Neural-network predictions for materials that may not exist.

crystal & symmetry & functional & Young's modulus [GPa] \\
\hline
AlAsO2 & R-3m & ML-r2SCAN & 246 \\
Hf2MoCu & P4/mmm & ML-r2SCAN & 137 \\
monoclinic Cd3In6Pd4Pt8Rb3 & No. 12 & ML-r2SCAN & 48 \\
cubic Ba6OSc2 & No. 225 & ML-r2SCAN & 21 \\
orthorhombic EuNb5O15Rb2 & No. 55 & ML-r2SCAN & 200 \\
orthorhombic BiCuHfN2Sc & No. 42 & ML-r2SCAN & 125 \\
monoclinic AlBa2Ni2 & No. 15 & ML-r2SCAN+rVV10 & 38 \\
tetragonal Bi5GeSr8 & No. 82 & ML-r2SCAN+rVV10 & 42 \\
monoclinic RhW & No. 11 & ML-r2SCAN & 362 \\
orthorhombic Pt4SiTiZr2 & No. 63 & ML-r2SCAN & 201 \\
MgSO4·11H2O & P-1 & ML-r2SCAN+rVV10 & 33 \\
monoclinic dimagnesium diphosphate & No. 12 & ML-r2SCAN+U & 176 \\
Zr2Ir12PdRu3 & C2/m & ML-r2SCAN & 438 \\
rhombohedral N7Sn2Y6 & No. 166 & ML-r2SCAN & 181 \\
tetragonal Ga10Zr11 & No. 139 & ML-r2SCAN & 166 \\
orthorhombic C3F2O8Pr2 & No. 60 & ML-r2SCAN & 93 \\
monoclinic HfMn8VZr2 & No. 8 & ML-r2SCAN & 167 \\
tetragonal AgCuI5Tl2 & No. 123 & ML-r2SCAN & 20 \\
orthorhombic Ca3GeNi3 & No. 63 & ML-r2SCAN & 76 \\
Ca2MgSb4 & P-4m2 & ML-r2SCAN+rVV10 & 56 \\
tetragonal GaNb2Zn9 & No. 123 & ML-r2SCAN & 175 \\
cubic PtRhTa6 & No. 200 & ML-r2SCAN & 308 \\
Sn3PSe3 & I4132 & ML-r2SCAN+rVV10 & 46 \\
monoclinic CrSe3Tl2 & No. 12 & ML-r2SCAN+rVV10 & 43 \\